Approximate values from a learned model for possibly hypothetical materials.

Within ML-r2SCAN meta-GGA, intermetallic Ta15Ga3CuSn3 [Amm2, No. 38] is found to have a bulk modulus B0 of 189 GPa.
Na3Y13O10N6 [P31m, No. 157] was studied in ML-r2SCAN meta-GGA, where its rigidity modulus equals 66 GPa.